Surrogate-model predictions

| Crystal | Space group | System | Method | Migration barrier [eV] |
|---|---|---|---|---|
| 3C-SiC | No. 216 | arsenic hopping between interstitial positions, charge state -1 | ML-predicted r²SCAN | 1.79 |